Estimated by a model fitted to DFT

ML-estimated r²SCAN+rVV10 run on Y(0001) on YF3(111) (β-YF3 structure) (remark: this method failed a lab check: a work of adhesion's change between two substrates) finished: work of separation = 1.2 J/m²
ML-estimated r²SCAN+rVV10 run on Pm-3n Cr3Si(110) on P42/mnm GeO2(110) (remark: this method failed a lab check: work of separation) finished: work of separation = 3 J/m²
ML-estimated r²SCAN+rVV10 run on Im-3m V(110) on a R3m CsGeI3(11-20) substrate (remark: this method failed a lab check: work of separation) finished: work of separation = 1.7 J/m²
ML-estimated r²SCAN+rVV10 run on P-6m2 WC(10-10) on a Pm-3m ZrRu(100) substrate finished: work of separation = 5.2 J/m²
ML-estimated r²SCAN+rVV10 run on Fd-3m Bi2Ru2O7(111) on a P63/mmc Os(0001) substrate finished: work of separation = 2.9 J/m²
ML-estimated r²SCAN+rVV10 run on Pm-3m VTc(110) on an I-42d ZnSnSb2(110) substrate (remark: this method failed a lab check: work of separation) finished: work of separation = 2.4 J/m²
ML-estimated r²SCAN+rVV10 run on P6422 TaSi2(10-11) on P2/c ScNbO4(010) (remark: this method failed a lab check: work of separation) finished: work of separation = 1.2 J/m²
ML-estimated r²SCAN+rVV10 run on Fm-3m Co2MnSi(111) on a P63/mmc YSF(0001) substrate (remark: this method failed a lab check: work of separation) finished: work of separation = 1.3 J/m²
ML-estimated r²SCAN+rVV10 run on P4/nmm PaAs2(001) on P63/mmc Al5C3N(0001) (remark: this method failed a lab check: work of separation) finished: work of separation = 0.6 J/m²
ML-estimated r²SCAN+rVV10 run on Cmcm V2B3(111) on a Fm-3m Pb(111) substrate finished: work of separation = 1.9 J/m²
ML-estimated r²SCAN+rVV10 run on Fd-3m Fe3O4(100) on a P6222 NbGe2(0001) substrate finished: work of separation = 2 J/m²
ML-estimated r²SCAN+rVV10 run on Im-3m Mo(110) on a Pm-3m CoAl(100) substrate finished: work of separation = 5.7 J/m²